Surrogate-model predictions

polar orthorhombic HfO2, single Sn atom replacing Hf directly beside the W-on-Hf substitution | surrogate HSE06 (remark: shallow levels aren't counted) | ε(-6/-8) referenced to the valence band edge 5.96 eV
Y2O3, Au interstitial carrying total charge +3, bixbyite | ML-predicted r2SCAN | activation energy for migration 1.64 eV
wurtzite GaN, Mn on Ga's site next to P on N's site | surrogate HSE06 (remark: shallow levels aren't counted) | +1/0 ionization level above the VBM 1.03 eV
romarchite (SnO), In_Sn substitutional defect directly beside substitutional Mn on the Sn site | estimated HSE06 (remark: shallow levels aren't counted) | transition level below conduction band (0/-1) 0.17 eV
rock-salt MgO, Sb_Mg substitutional defect paired with substitutional As on the O site at nearest-neighbour distance | ML-estimated HSE06 (remark: shallow levels aren't counted) | E(0/-1) − E_VBM 5.89 eV
θ-Al2O3, nearest-neighbor pair of an extra, interstitial K atom and Be replacing an Al atom | ML-estimated HSE06 | energy lowering upon pairing, Be_Al(-1) + K_i(+1) → Be_Al–K_i(0) 1.09 eV
monoclinic ZrO2 [P21/c], nearest-neighbor pair of a Sr_Zr substitution and selenium in place of one oxygen atom | surrogate HSE06 | binding energy evaluated at the host's own trapped hole's level 1.2 eV
alpha-quartz SiO2 [P3221], single Zr atom replacing Si with Be at a site normally held by Si as its nearest neighbour | surrogate HSE06 | neutral binding energy 1.2 eV
cubic BN, P_N-Ti_B pair | surrogate HSE06 | binding energy (positive if they attract) (P_N(0) + Ti_B(0) → P_N–Ti_B(0)) -0.04 eV
zircon-type ZrSiO4, Be on Si's site next to interstitial C | ML-predicted HSE06 | binding energy (positive if they attract) (Be_Si(-2) + C_i(+2) → Be_Si–C_i(0)) 3.43 eV
β-Ga2O3 [C2/m], Sn on Ga's site next to Y on Ga's site | ML-estimated HSE06 | binding energy for E_F pinned at the host's own trapped hole's level -0.03 eV
HfZrO4 [Pc], P_Hf substitutional defect and the Y-on-Hf substitution on neighbouring sites, an ordered alloy | surrogate HSE06 | binding energy of the pair in charge state -2 0.07 eV
sphalerite (ZnS), single Si atom replacing Zn paired with the Na_i defect at nearest-neighbour distance | surrogate HSE06 | binding energy associated with Si_Zn(+2) + Na_i(+1) → Si_Zn–Na_i(+3) -0.93 eV
germanium, Ga_Ge-Be_i pair | ML-predicted HSE06 | pair binding energy at total charge -1 0.24 eV
wurtzite BeO, Ag-on-Be substitution and the N_i defect side by side | ML-HSE06 (remark: shallow levels aren't counted) | +1/0 charge-state transition energy above the VBM 2.04 eV
wurtzite AlN, substitutional C on the N sublattice next to In replacing an Al atom | estimated HSE06 (remark: shallow levels aren't counted) | transition level for +5/+4 relative to the VBM 0.15 eV